Surrogate-model predictions

{"compound": "hexagonal Co(10-10) grown on InP(111)B", "method": "ML-predicted r2SCAN+rVV10", "remark": "this method failed a lab check: work of separation", "separation work [J m-2]": 2.7}
{"compound": "Sm2O2S(0001) grown on Li2Te(111)", "method": "ML-predicted r2SCAN+rVV10", "separation work [J m-2]": 0.56}
{"compound": "Mo2N(001) grown on PbSe(110)", "method": "ML-predicted r2SCAN+rVV10", "remark": "this method failed a lab check: work of separation", "separation work [J m-2]": 1.56}
{"compound": "TaO2(100) grown on ScNi2(100)", "method": "ML-predicted r2SCAN+rVV10", "separation work [J m-2]": 2.73}
{"compound": "AuZn(100) grown on ZrSiS(001)", "method": "ML-predicted r2SCAN+rVV10", "separation work [J m-2]": 1.04}
{"compound": "Fm-3m Ag(110) on R-3m Bi(0001)", "method": "ML-predicted r2SCAN+rVV10", "separation work [J m-2]": 1.03}
{"compound": "Ru2Si(010) grown on Ti3Ge(110)", "method": "ML-predicted r2SCAN+rVV10", "separation work [J m-2]": 4.06}
{"compound": "CuAl(001) grown on Cu3Au(100)", "method": "ML-predicted r2SCAN+rVV10", "separation work [J m-2]": 3.1}
{"compound": "Hf5Al3N(0001) grown on Ag(111)", "method": "ML-predicted r2SCAN+rVV10", "separation work [J m-2]": 2.66}
{"compound": "Cmc21 Al4CO4(110) on P3121 Se(10-10)", "method": "ML-predicted r2SCAN+rVV10", "separation work [J m-2]": 0.55}
{"compound": "NiMnSb(110) grown on CuAlTe2(110)", "method": "ML-predicted r2SCAN+rVV10", "remark": "this method failed a lab check: work of separation", "separation work [J m-2]": 1.48}
{"compound": "Fd-3m MgAl2O4(110) on Fm-3m PbS(110)", "method": "ML-predicted r2SCAN+rVV10", "separation work [J m-2]": 0.91}
{"compound": "ScGe(001) grown on PbTi3O7(001)", "method": "ML-predicted r2SCAN+rVV10", "remark": "this method failed a lab check: work of separation", "separation work [J m-2]": 1.44}
{"compound": "P63/mmc La(0001) on Pnma Ni2Si(001)", "method": "ML-predicted r2SCAN+rVV10", "separation work [J m-2]": 3.35}
{"compound": "TbHg(100) grown on fcc Co(111)", "method": "ML-predicted r2SCAN+rVV10", "separation work [J m-2]": 3.48}
{"compound": "Fm-3m ScSb(100) on I4/mmm MoSi2(101)", "method": "ML-predicted r2SCAN+rVV10", "separation work [J m-2]": 1.56}
{"compound": "Y2C3(100) grown on KF(100)", "method": "ML-predicted r2SCAN+rVV10", "remark": "this method failed a lab check: work of separation", "separation work [J m-2]": 0.62}
{"compound": "I4/mcm Fe2B(001) on Fd-3m LuIr2(100)", "method": "ML-predicted r2SCAN+rVV10", "separation work [J m-2]": 4.57}
{"compound": "Cmcm TiSi2(001) on Im-3m Na(100)", "method": "ML-predicted r2SCAN+rVV10", "separation work [J m-2]": 0.85}
{"compound": "Pt3Sn(111)–Ti-terminated Ti3AlC2(0001) interface", "method": "ML-predicted r2SCAN+rVV10", "remark": "this method has passed no lab check, and failed one on pairs that react", "ideal work of separation (W_sep) [J m-2]": 4.98}
{"compound": "Hf(0001) grown on RbTbS2(10-14)", "method": "ML-predicted r2SCAN+rVV10", "remark": "this method failed a lab check: work of separation", "separation work [J m-2]": 1.61}
{"compound": "BaWO4(112) grown on RbSmO2(10-14)", "method": "ML-predicted r2SCAN+rVV10", "separation work [J m-2]": 0.75}
{"compound": "LaTaO4(100) grown on Ag2BaS2(0001)", "method": "ML-predicted r2SCAN+rVV10", "separation work [J m-2]": 0.8}
{"compound": "CuAl2(110) grown on Fe2B(101)", "method": "ML-predicted r2SCAN+rVV10", "separation work [J m-2]": 3.27}